Estimates, from a fitted model

The ML-estimated highest Γ-point phonon frequency of the cadmium vanadium gallium oxide CdV0.99Ga0.01O3, for what it's worth, is 824 cm⁻¹.